A fitted model's guesses for materials that may not exist (not first-principles results)

* triclinic LaMo6Se4S4 (P1, triclinic): ML-r²SCAN states at Fermi level 0.464 per eV per atom